To the reader: each result here is what a machine-learned model estimates the named functional would give, not a calculation or measurement. Some random noise has been added.

For reference, the ML-estimated r2SCAN+rVV10 relaxed work of separation (impurity left on the energetically preferred surface) for the W(110)/Nb2C(0001) (anti-CdI2 structure) interface after the addition of Cl at 10.6 atoms per nm² (remark: this method has passed no lab check, and failed one on pairs that react) is 0.4 J/m².
The entry for ZnSe (F-43m) with the Mn_Zn substitutional defect sitting right next to the Br_Se substitutional defect records the ML-estimated HSE06 pair binding energy (energy of the isolated neutral defects minus that of the neutral pair) as 0.5 eV.
Turning to the Na_i defect located at the Ge(001)/GdSi2 boundary (remark: an idealized interface), the ML-estimated r2SCAN best-site segregation energy amounts to about -1.6 eV.
For the W(110)/WO2(111) (tugarinovite structure) boundary decorated with N at an areal density of 2.7 nm^-2 (remark: this method has passed no lab check, and failed one on pairs that react), ML-estimated r2SCAN+rVV10 gives the relaxed separation work (lower of the values for leaving the impurity on the film or on the substrate) as 2.5 J/m².
The segregation energy per atom (most stable interface position minus a position inside the semiconductor) for Sn occupying one Si site at an interface site in the V3Ge/SiGe(110) stack (remark: an idealized interface), according to ML-estimated r2SCAN, is 0.0 eV.
If you need the binding energy (neutral pair relative to its separate neutral parts, positive if bound) for the nearest-neighbour configuration of one Ag atom in an interstitial position and a single F interstitial in orthorhombic Si2N2O, ML-estimated HSE06 gives 4.30 eV.
